{"formula": "Sr3Ga3NbSi2O14", "sg": "P321", "case": "Sr migration by the vacancy mechanism, charge: 2, path: the easiest", "xc": "ML-HSE06 on a learned potential's paths", "diffusion barrier [eV]": 1.80}